tetragonal Ni5RhZn4 in No. 123; ML-r²SCAN; heat of formation with spin-orbit effects included -0.2 eV atom⁻¹